Q: What does ML-DFT (r2SCAN) give for Ti<sub>4</sub>CrSb<sub>2</sub> (No. 140)?
A: The hydrostatic bulk modulus is 91 GPa.

Q: What does ML-DFT (r2SCAN) give for LaMn<sub>4</sub>S<sub>8</sub> (No. 166)?
A: The hydrostatic bulk modulus is 43 GPa.

Task: estimate the ML-r²SCAN+U result for SrAlO3 (P63mc).
Answer: hydrostatic bulk modulus 105 GPa

Task: estimate the ML-DFT (r2SCAN) result for CsMnOF<sub>6</sub> (No. 14).
Answer: hydrostatic bulk modulus 16 GPa